Surrogate-model predictions

ML-r2SCAN run on PdAuSb3 (Pm, #6) finished: plasma energy = 5.09 eV
ML-r2SCAN run on CoCuAu (I4mm, #107) finished: plasma energy = 6.29 eV
an ML model of a dielectric-dependent hybrid+SOC run on SrGe0.25Ti0.75O3/AgTaO3, pseudomorphic on K0.5Ag0.5Ta0.75Sb0.25O3(001) (remark: this method failed a lab check) finished: valence band step from the second layer to the first layer = -0.30 eV
ML-r²SCAN+rVV10 run on bilayer HfOI2 (remark: this method failed a lab check) finished: interlayer separation energy = 0.244 J/m2
ML-HSE06 run on BaSiO3 (P-1, #2), (011) surface, from the bulk band edges finished: ionization potential = 6.14 eV
ML-r²SCAN+rVV10 with HSE06 band edges run on cubic LiF(100) on a cubic NaBr(100) substrate finished: valence band step from the substrate to the film = -3.14 eV
ML-r²SCAN+rVV10 with HSE06 band edges run on I4/mmm Rb2HgO2(001) on R-3c LaAlO3(01-12) finished: valence band step from the substrate to the film = -0.38 eV
ML-r2SCAN run on Ta5MoN6 (P-62m, #189), (21-31) surface finished: surface energy γ = 2.93 J/m2
ML-r²SCAN on a learned potential's paths run on Sr3LaGaGe3 (Immm, #71), Ge vacancy migration, path: the easiest finished: migration barrier E_m = 1.41 eV
ML-HSE06 run on Ba2AgWO6 (C2/m, #12) finished: predicted VBM–CBM gap = 1.62 eV
ML-r2SCAN run on Mn2Rh3Al (Cmmm, #65) finished: plasma energy = 3.53 eV
ML-r²SCAN+rVV10 run on a-SiN0.471 (ρ = 2.833 g/cm³) (remark: a learned potential made the glass) finished: energy of formation from the elements = -0.41 eV atom⁻¹
ML-r2SCAN run on amorphous cobalt-aluminum-germanium-silicon alloy (53 at.% Co, 34 at.% Al, 6 at.% Ge and 7 at.% Si) (remark: a learned potential made the glass; the modulus is about 15% above a fully relaxed glass's) finished: elastic modulus (E) = 164 GPa
an ML model of the study of adsorption in HSE06 (starting from r²SCAN's structures) run on Pb2TeO5 (C2/m, #12), (110) surface finished: ΔE_ads(H2O) at the HSE06 level = -0.52 eV
ML-r²SCAN+U on a learned potential's paths run on Ca2V3O9 (P21), Ca migration by the vacancy mechanism, charge: 2, path: the easiest finished: migration barrier E_m = 1.39 eV
ML-r²SCAN+U+rVV10 and HSE06 run on NH4V(NH3)O(AsO4) (P21) finished: low-frequency dielectric constant = 6.24